Rough figures, taken from calculations and perturbed at random.

Turning to I23 Bi12GeO20(100) on Pnma SrIn2O4(001), the approximate r2SCAN+rVV10 with HSE06 band edges conduction band lineup (Bi12GeO20 measured from SrIn2O4) amounts to 0.48 eV.
For P-3m1 Ba3MgNb2O9(01-11) on P42/mnm GeO2(100), the conduction band lineup (Ba3MgNb2O9 measured from GeO2) at the approximate r2SCAN+rVV10 with HSE06 band edges level of theory is about -0.13 eV.
The approximate r2SCAN+rVV10 with HSE06 band edges prediction for the conduction band lineup (InGaO3 measured from RbGeI3) of InGaO3 (11-20) (P6_3/mmc) grown on RbGeI3 (100) (Pm-3m) is -0.9 eV.
Using approximate r2SCAN+rVV10 with HSE06 band edges, we find that the conduction band lineup (ZrO2 measured from TiO2) for ZrO2 (111) (Fm-3m) grown on TiO2 (100) (P4_2/mnm) is 1.1 eV.
As for Pm-3m CsPbF3(100) on P4/nmm CaHBr(001), the conduction band lineup (CsPbF3 measured from CaHBr) with approximate r2SCAN+rVV10 with HSE06 band edges comes out at about 1.0 eV.
We consider Fd-3m La2Zr2O7(110) on P2/c InNbO4(110), for which the approximate r2SCAN+rVV10 with HSE06 band edges conduction band lineup (La2Zr2O7 measured from InNbO4) is about 0.94 eV.
For the conduction band lineup (Ba3As14 measured from KI) of P21/c Ba3As14(001) on Fm-3m KI(100), approximate r2SCAN+rVV10 with HSE06 band edges yields about -2.91 eV.
The approximate r2SCAN+rVV10 with HSE06 band edges prediction for the conduction band lineup (Ag2BaSnSe4 measured from TeO2) of I222 Ag2BaSnSe4(001) on P41212 TeO2(100) is -0.9 eV.
